Surrogate-model predictions

estimated r2SCAN+rVV10 predicts that the beryllium(0001)/Cs2Se3(110) interface (remark: this method failed a lab check: work of separation) has a work of separation of 0.81 J/m².

estimated r2SCAN+rVV10 gives the c-BN(110)/Ge2ON2(010) interface a work of separation of 1.29 J/m².

estimated r2SCAN+rVV10 gives the LaGa2(0001)/manganese arsenide (10-10) interface a work of separation of 2.01 J/m².

estimated r2SCAN+rVV10 gives R-3m PdCoO2(0001) on Fm-3m Ag(100) a work of separation of 3.21 J/m².